ML-HSE06 gives Na$_2$P$_4$SiZn$_3$ in Cm, monoclinic a predicted lowest direct bandgap of 1.32 eV.